| crystal | symmetry | case | method | remark | result |
|---|---|---|---|---|---|
| K2O5Ru | No. 107 | - | ML-DFT (r2SCAN) | - | largest longitudinal e 0.4 C/m² |
| MgGeP2 (001) (I-42d)/KAgO (101) (I4/mmm) | - | - | ML-r2SCAN+rVV10 | - | interface dipole 3.1 eV |
| Cs2Hf3KNa3Te9 | No. 2 | - | ML-DFT (r2SCAN) | - | vibrational free energy (1000 K) -550 meV/atom |
| Ag2GaSbZr2 | No. 122 | - | ML-DFT (r2SCAN) | - | highest polar longitudinal frequency 222 cm-1 |
| ZnTe (zinc telluride) | No. 186 | Te_{Zn} center | ML-hybrid DFT (HSE06) | further charges may be stable | transition level below conduction band (0/-1) 0.9 eV |
| CoO6PtRh | No. 163 | - | ML-DFT (r2SCAN) | - | elastic constant (C11) 352 GPa |
| AgAu2Pt | No. 65 | - | ML-DFT (r2SCAN) | - | volume 17 Å³ per atom |
| Bi5La10N3Sr2V | No. 225 | - | ML-r2SCAN+rVV10 | - | interband ε2 (1 eV) 15 |
| AsBiCo2Rb4 | No. 38 | - | ML-DFT (r2SCAN) | - | r2SCAN gap without the coupling 0.7 eV |
| Au2Ga4SrY | No. 38 | - | ML-DFT (r2SCAN) | - | elastic constant (C66) 67 GPa |
| Pbcn Mo2C(111) on I41/amd CaCrO4(100) | - | - | ML-r2SCAN+rVV10 with HSE06 band edges | this method failed a lab check | hole barrier 3.3 eV |
| Cr2Te3 (chromium(III) telluride) | No. 182 | - | ML-DFT (r2SCAN) | - | lead of parallel spins over the best other order 26 meV per magnetic atom |
| ErOSb | No. 216 | - | ML-DFT (r2SCAN) | - | Debye temperature 249 K |
| SiTe11Tl6Zr3 | No. 18 | - | ML-r2SCAN+rVV10 and r2SCAN | - | largest shear thickness coupling k2 1 % |
| LaMgMo2O6 | No. 6 | - | ML-DFT (r2SCAN) | - | magnon bandwidth 185 meV |
| SrO2 (strontium peroxide) | No. 15 | - | ML-DFT (r2SCAN) | - | vibrational free energy (298 K) 17 meV/atom |
| BClMg2N2 | No. 15 | - | ML-DFT (r2SCAN) | - | volume 14 Å³ per atom |
| BCo2ScSi | No. 107 | - | ML-DFT (r2SCAN) | - | interband ε2 (3 eV) 11 |
| Au4IrNi4 | No. 139 | - | ML-DFT (r2SCAN) | - | elastic constant (C44) 74 GPa |
| HfTiO4 | I41md | at 300 K | ML-DFT (r2SCAN) | - | lattice thermal conductivity 4 W/(m K) |
| AsAu8CrMg2SiZr3 | No. 25 | - | ML-DFT (r2SCAN) | - | resistivity times mean free path 26 ×10⁻¹⁶ Ω m² |
| F6HgRb2 | No. 225 | - | ML-r2SCAN shifted to the HSE06 gap | - | direct absorption at 589 nm 0 per μm |
| CCs2O12Te3 | No. 166 | - | ML-DFT (r2SCAN) | - | hole mass (in the ab plane) 5 m_e |
| AgGaMgO3 | No. 8 | - | ML-r2SCAN and r2SCAN+rVV10 | - | ionic permittivity 4.1 |
| PdPt8Sc3 | No. 160 | - | ML-DFT (r2SCAN) | - | lowest plasma frequency 3.5 eV |
| YPd7Ga2 | I4/mmm | - | ML-DFT (r2SCAN) | - | interband ε2 (1.25 eV) 26 |
| Ba3In3N5 | No. 2 | - | ML-DFT (r2SCAN) | - | elastic constant (C13) 49 GPa |
| GaO5Sr2Y | No. 9 | - | ML-r2SCAN shifted to the HSE06 gap | - | refractive index at 589 nm 1.9 |
| Al3Sc (111) in contact with MgTiO3 (10−14) (ilmenite structure) | - | - | ML-r2SCAN+rVV10 | this method failed a lab check | contact angle 104 degrees |
| CsNbO2F2 | I4/mcm | - | ML-DFT (r2SCAN) | - | distance to the next conduction band 0.4 eV |
| As3SbSe9 | No. 9 | - | ML-r2SCAN+rVV10 | - | electron density of states mass 1.8 m_e |
| Cu5Fe18O32 | No. 111 | - | ML-hybrid DFT (HSE06) | - | volume 11 Å³ per atom |